Hf<sub>2</sub>TeS<sub>6</sub> (C2/m), niobium on the hafnium site (Nb<sub>Hf</sub>); ML-r2SCAN+rVV10 with HSE06 band edges (remark: further charges may be stable); transition level above valence band (0/-1) 1.40 eV
Mg14CdZnO16 (P4/mmm), F on O's site, in the growth that favours it most; ML-r2SCAN with HSE06 band edges (remark: further charges may be stable); formation energy with Fermi level in mid gap 0.83 eV
Ti<sub>3</sub>Pt<sub>5</sub> deposited on Ge(110); ML-r2SCAN with HSE06 band edges (remark: this method failed a lab check); electron barrier 0.56 eV
Ti<sub>3</sub>S<sub>4</sub>F (P-3c1), (0001) face; ML-RPBE; adsorption energy of N by RPBE 0.92 eV
K<sub>2</sub>Mo<sub>3</sub>S<sub>4</sub> (P2<sub>1</sub>/c); ML-r2SCAN; electronic permittivity 8.2
trigonal SnS<sub>2</sub>(0001) on top of rhombohedral YOF(0001); ML-r2SCAN+rVV10 with HSE06 band edges; valence offset (film less substrate) -0.04 eV
glassy silicon-arsenic-selenium-sulfur (18 at.% Si, 24 at.% As, 10 at.% Se and 48 at.% S); ML-r2SCAN+D3 (remark: a learned potential made the glass); predicted gap without tail states 2.31 eV
monoclinic La<sub>2</sub>Si<sub>2</sub>O<sub>7</sub>(001) on top of hexagonal MoSe<sub>2</sub>(0001); ML-r2SCAN+rVV10 with HSE06 band edges; valence offset (film less substrate) -2.10 eV
amorphous Hf67Ta21La12 oxide; ML-r2SCAN+rVV10 (remark: a learned potential made the glass); density 8.77 g/cm³
CaTe<sub>7</sub>Se<sub>8</sub>O<sub>32</sub> (P1); ML-r2SCAN; predicted band gap 3.38 eV
Ba<sub>2</sub>CaAl<sub>2</sub>As<sub>4</sub> (C2/m), lutetium on the calcium site (Lu<sub>Ca</sub>), in the growth environment that most promotes this defect; ML-r2SCAN+rVV10 with HSE06 band edges (remark: further charges may be stable); formation energy with Fermi level in mid gap 0.01 eV
SnSbTe<sub>3</sub> (P2<sub>1</sub>/m), (001) face; ML-PBEsol; surface energy 0.15 J/m2
glassy Sr<sub>20.3</sub>Si<sub>19.9</sub>Sc<sub>3</sub>O<sub>41.5</sub>N<sub>15.3</sub>; ML-r2SCAN (remark: a learned potential made the glass); predicted gap with tail states 3.00 eV
Mg2CdBeS4 (Pnna), (011) surface; ML-r2SCAN+rVV10; surface energy 0.68 J/m2
glassy Sc-doped SiO<sub>2</sub> (12 cation % Sc); ML-r2SCAN (remark: a learned potential made the glass); predicted gap with tail states 4.73 eV
ScY<sub>3</sub>C<sub>3</sub> (P6<sub>3</sub>/mmc), (10-10) face, from the bulk band edges; ML-r2SCAN; ionization potential 2.91 eV